Properties predicted by machine learning for materials that may not exist:

crystal	symmetry	method	estimated VBM–CBM gap [eV]
Ti3InSnSi4	Cmcm	ML-r2SCAN	0.0
Ti5GaHf3	P63/mcm	ML-r2SCAN	0.0